Rough figures, taken from calculations and perturbed at random

[approximate HSE06] α-quartz SiO2 (P3221), one Li atom in an interstitial position next to one Al atom in place of a host Si atom (remark: some electrons of Al_Si–Li_i(-2) may be the host's own; the host may rearrange around Li_i(-1)): Fermi-level-dependent binding energy at the conduction band's bottom = -0.67 eV
[approximate HSE06] Si-I, In_Si-Li_i pair: complex binding energy with E_F at the valence band's top = 0.32 eV
[approximate HSE06] wurtzite AlN, Mg on Al's site next to S on N's site: binding energy for all-neutral constituents = 5.66 eV
[approximate HSE06] c-BN, complex of a Be_B substitution and Be substituting for B: binding energy for Be_B(-1) + Be_B(-1) → Be_B–Be_B(-2) = -0.25 eV
[approximate HSE06] 3C-SiC (F-43m), complex of boron replacing a silicon atom and boron on the silicon site: defect-pair binding energy for B_Si(0) + B_Si(0) → B_Si–B_Si(0) = 0.56 eV
[approximate HSE06] β-Si3N4, single B atom replacing Si directly beside an interstitial H atom: charge-neutral pair binding energy = 4.57 eV
[approximate HSE06] diamond-cubic Ge (Fd-3m), single Al atom replacing Ge and Al on the Ge sublattice on neighbouring sites: energy released by the reaction Al_Ge(-1) + Al_Ge(-1) → Al_Ge–Al_Ge(-2) = -0.95 eV
[approximate HSE06] monoclinic Ga2O3, H interstitial paired with S on the O sublattice at nearest-neighbour distance (remark: S_O–H_i(+5) may not be converged; the host may rearrange around S_O–H_i(+5); S_O(+4) may not be converged; the host may rearrange around S_O(+4)): binding energy (attraction positive) for S_O(+4) + H_i(+1) → S_O–H_i(+5) = -0.88 eV
[approximate HSE06] bixbyite In2O3 (Ia-3), 1NN complex of the C-on-O substitution with an interstitial H atom (remark: the host may rearrange around C_O–H_i(+3)): binding energy associated with C_O(+2) + H_i(+1) → C_O–H_i(+3) = 0.18 eV